rhombohedral In5Ti3S4N5 (space group R-3m, no. 166)
functional: ML-r²SCAN
universal anisotropy index A^U: 1.6

hexagonal Ta3RbTe3 (space group P63/m, no. 176)
functional: ML-r2SCAN+rVV10
universal anisotropy index A^U: 3

trigonal Mn9Ca9Sb8S30 (space group P31, no. 144)
functional: ML-r2SCAN+rVV10
universal anisotropy index A^U: 0.3

orthorhombic OsCoRe3 (space group Pmma, no. 51)
functional: ML-r²SCAN
universal anisotropy index A^U: 0.25

orthorhombic SnLi2Te2S (space group Cmc21, no. 36)
functional: ML-r2SCAN+rVV10
universal anisotropy index A^U: 0.4

monoclinic C3H8CaNO7V (space group P21, no. 4)
functional: ML-r2SCAN+rVV10
universal anisotropy index A^U: 0.9

La2Zn4Si9Ge8S2O39 (space group Cc)
functional: ML-r²SCAN
universal anisotropy index A^U: 0.5

EuIr2Si2 (space group Cmcm)
functional: ML-r²SCAN
universal anisotropy index A^U: 0.5

monoclinic Au5AgAl2MnCa5 (space group P2/m, no. 10)
functional: ML-r²SCAN
universal anisotropy index A^U: 0.7

monoclinic RhCo2Se6 (space group C2/m, no. 12)
functional: ML-r²SCAN
universal anisotropy index A^U: 0.5

trigonal Cu2NdPrGe2 (space group P-3m1, no. 164)
functional: ML-r²SCAN
universal anisotropy index A^U: 0.4

rhombohedral HoRbO2 (space group R-3m, no. 166)
functional: ML-r2SCAN+rVV10
universal anisotropy index A^U: 1.0